Machine-learning estimates, not calculations

Ta interstitial, q = +2 in MoS2 (bulk 2H) was studied in ML-predicted r2SCAN, where its migration barrier equals 1.53 eV.